Estimated by a model fitted to DFT

[ML-estimated r²SCAN+rVV10] α-Pt2Si(101)/CaFe2O4-type SrIn2O4(001) junction (remark: this method failed a lab check: work of separation): ideal work of separation (W_sep) = 1.5 J m-2
[ML-estimated r²SCAN+rVV10] L12 ThRh3(110)/β′-TaRu(111) junction: ideal work of separation (W_sep) = 5.95 J m-2
[ML-estimated r²SCAN+rVV10] Pt3Sn(111) on ReB2(10−10) (rhenium diboride structure) (remark: this method has passed no lab check, and failed one on pairs that react): separation work = 4.04 J m-2
[ML-estimated r²SCAN+rVV10] C40 NbGe2(0001)/orthorhombic CuTe(001) junction: ideal work of separation (W_sep) = 0.89 J m-2
[ML-estimated r²SCAN+rVV10] La(111) on RuSi(110) (caesium chloride structure) (remark: this method has passed no lab check, and failed one on pairs that react): separation work = 2.74 J m-2
[ML-estimated r²SCAN+rVV10] cubic LiZn(110)/β-Ta2N(10-10) junction: ideal work of separation (W_sep) = 2.8 J m-2
[ML-estimated r²SCAN+rVV10] cubic Yb(100)/orthorhombic CrB(111) junction: ideal work of separation (W_sep) = 2.64 J m-2
[ML-estimated r²SCAN+rVV10] Pbam Ru5Si3(010) on C2/c Cu6Sn5(110): ideal work of separation (W_sep) = 3.1 J m-2
[ML-estimated r²SCAN+rVV10] α-Pt2Si(112)/cubic ScAs(100) junction: ideal work of separation (W_sep) = 1.73 J m-2
[ML-estimated r²SCAN+rVV10] fcc Cu(111)/monoclinic As2Se3(010) junction (remark: this method failed a lab check: work of separation): ideal work of separation (W_sep) = 0.9 J m-2
[ML-estimated r²SCAN+rVV10] Fddd SrN6(011) on Pnma LaYO3(100): ideal work of separation (W_sep) = 1 J m-2
[ML-estimated r²SCAN+rVV10] cubic InP(100)/rock-salt KH(110) junction: ideal work of separation (W_sep) = 1.12 J m-2